Estimated by a model fitted to DFT

Crystal	Symmetry	Case	Functional	Result
bromellite (BeO)	-	substitutional boron on the beryllium site neighboring substitutional silicon on the oxygen site (B_Be–Si_O)	ML-estimated HSE06 hybrid DFT	binding energy of the complex (isolated defects minus complex) for EF at midgap 3.22 eV
rutile SnO2	P42/mnm	Ca on Sn's site next to F on O's site	ML-estimated HSE06 hybrid DFT	binding energy of the complex (isolated defects minus complex) for Ca_Sn′′ + F_O^{•} ⇌ (Ca_Sn-F_O)′ 1.49 eV
diamond cubic Si	Fd-3m, no. 227	silver substitutional neighboring a sulfur substitutional (Ag_Si–S_Si)	ML-estimated HSE06 hybrid DFT	binding energy of the complex (isolated defects minus complex) for Ag_Si′ + S_Si^{×} ⇌ (Ag_Si-S_Si)′ 2.27 eV
α-Al2O3	-	substitutional gallium on the aluminum site neighboring substitutional nitrogen on the oxygen site (Ga_Al–N_O)	ML-estimated HSE06 hybrid DFT	binding energy of the complex (isolated defects minus complex) for EF at the VBM 0 eV
periclase (MgO)	-	substitutional gallium on the oxygen site neighboring nitrogen at an interstitial site (Ga_O–N_i)	ML-estimated HSE06 hybrid DFT	binding energy of the complex (isolated defects minus complex) for Ga_O^{•••} + N_i^{•} ⇌ (Ga_O-N_i)^{••••} 1.64 eV
4H-SiC	-	substitutional chlorine on the carbon site neighboring substitutional scandium on the carbon site (Cl_C–Sc_C)	surrogate HSE06 hybrid DFT	binding energy of the complex (isolated defects minus complex) for Cl_C^{•••} + Sc_C^{•} ⇌ (Cl_C-Sc_C)^{••••} -0.33 eV
C	Fd-3m, no. 227	boron substitutional neighboring a zinc substitutional (B_C–Zn_C)	ML-estimated HSE06 hybrid DFT	binding energy of the complex (isolated defects minus complex) for EF at the VBM 2.53 eV
beta-Ga2O3	C2/m, no. 12	substitutional scandium on the gallium site neighboring sodium at an interstitial site (Sc_Ga–Na_i)	ML-HSE06 hybrid DFT	binding energy of the complex (isolated defects minus complex) for EF at the CBM 0.07 eV
InGaZnO4	P2/m, no. 10	substitutional aluminum on the indium site neighboring substitutional iron on the zinc site (Al_In–Fe_Zn), compositionally ordered alloy	ML-estimated HSE06 hybrid DFT	binding energy of the complex (isolated defects minus complex) for EF at the CBM 0.05 eV
CuAu-I ordered In0.5Ga0.5As	-	substitutional aluminum on the indium site neighboring a gallium monovacancy (Al_In–V_Ga), compositionally ordered alloy	ML-HSE06 hybrid DFT	binding energy of the complex (isolated defects minus complex) for Al_In^{×} + V_Ga′′ ⇌ (Al_In-V_Ga)′′ 0.06 eV
wurtzite GaN	P6_3mc, no. 186	substitutional yttrium on the gallium site neighboring substitutional zinc on the gallium site (Y_Ga–Zn_Ga)	ML-HSE06 hybrid DFT	binding energy of the complex (isolated defects minus complex) for neutral pair from neutral constituents 0.12 eV
rutile GeO2	P42/mnm	N on O's site next to S on O's site	ML-estimated HSE06 hybrid DFT	binding energy of the complex (isolated defects minus complex) for N_O^{×} + S_O^{••••} ⇌ (N_O-S_O)^{••••} 1.74 eV
bixbyite In2O3	Ia-3	Be on In's site next to Si on In's site	ML-estimated HSE06 hybrid DFT	binding energy of the complex (isolated defects minus complex) for Be_In^{×} + Si_In^{•} ⇌ (Be_In-Si_In)^{•} 0.72 eV
monoclinic HfO2	-	substitutional beryllium on the hafnium site neighboring carbon at an interstitial site (Be_Hf–C_i)	ML-predicted HSE06 hybrid DFT	binding energy of the complex (isolated defects minus complex) for EF at the CBM -0.44 eV
c-BN	-	substitutional sulfur on the nitrogen site neighboring iron at an interstitial site (S_N–Fe_i)	surrogate HSE06 hybrid DFT	binding energy of the complex (isolated defects minus complex) for S_N^{•} + Fe_i^{×} ⇌ (S_N-Fe_i)^{•} 0.1 eV
α-quartz SiO2	P3_221, no. 154	substitutional beryllium on the silicon site neighboring substitutional hafnium on the silicon site (Be_Si–Hf_Si)	surrogate HSE06 hybrid DFT	binding energy of the complex (isolated defects minus complex) for Be_Si′ + Hf_Si^{×} ⇌ (Be_Si-Hf_Si)′ 0.58 eV
Si2N2O	Cmc2_1, no. 36	substitutional iodine on the oxygen site neighboring substitutional tin on the silicon site (I_O–Sn_Si)	surrogate HSE06 hybrid DFT	binding energy of the complex (isolated defects minus complex) for I_O′ + Sn_Si′′ ⇌ (I_O-Sn_Si)′′′ -0.02 eV
ceria (CeO2)	Fm-3m, no. 225	substitutional silicon on the cerium site neighboring nitrogen at an interstitial site (Si_Ce–N_i)	ML-estimated HSE06 hybrid DFT	binding energy of the complex (isolated defects minus complex) for EF at midgap 1.46 eV
zinc-blende Si0.5Ge0.5	-	substitutional gold on the germanium site neighboring substitutional selenium on the germanium site (Au_Ge–Se_Ge), compositionally ordered alloy	estimated HSE06 hybrid DFT	binding energy of the complex (isolated defects minus complex) for Au_Ge′ + Se_Ge^{×} ⇌ (Au_Ge-Se_Ge)′ 1.18 eV
zinc-blende GaAs	F-43m, no. 216	substitutional titanium on the gallium site neighboring hydrogen at an interstitial site (Ti_Ga–H_i)	surrogate HSE06 hybrid DFT	binding energy of the complex (isolated defects minus complex) for EF at midgap 0.55 eV
ordered Hf0.5Zr0.5O2	Pc, no. 7	substitutional aluminum on the zirconium site neighboring substitutional iron on the zirconium site (Al_Zr–Fe_Zr), compositionally ordered alloy	estimated HSE06 hybrid DFT	binding energy of the complex (isolated defects minus complex) for Al_Zr^{×} + Fe_Zr^{×} ⇌ (Al_Zr-Fe_Zr)^{×} 0.52 eV
Cu2O	Pn-3m	B on Cu's site next to Cl on O's site	ML-HSE06 hybrid DFT	binding energy of the complex (isolated defects minus complex) for B_Cu^{×} + Cl_O^{•} ⇌ (B_Cu-Cl_O)^{•} 1.21 eV
2H-WSe2	-	substitutional calcium on the tungsten site neighboring oxygen at an interstitial site (Ca_W–O_i)	ML-HSE06 hybrid DFT	binding energy of the complex (isolated defects minus complex) for neutral pair from neutral constituents 1.03 eV
Ge-I	-	aluminum substitutional neighboring a ruthenium substitutional (Al_Ge–Ru_Ge)	estimated HSE06 hybrid DFT	binding energy of the complex (isolated defects minus complex) for Al_Ge′ + Ru_Ge^{••} ⇌ (Al_Ge-Ru_Ge)^{•} 0.81 eV